formula  space group  method  remark  result
Pd6RhZn5  I4/mmm  ML-DFT (r2SCAN)  -  estimated bandgap 0.00 eV
Al2Cl2O15TiU  P1  ML-hybrid DFT (HSE06)  -  estimated bandgap 3.71 eV
NiO6SeZn2  R3  ML-r2SCAN+U and HSE06  -  εs 13.4
Ca3CeP6Th2  C2/m  ML-r2SCAN+rVV10  without LO-TO splitting  highest phonon wavenumber at q = 0 (without LO–TO splitting) 301 cm⁻¹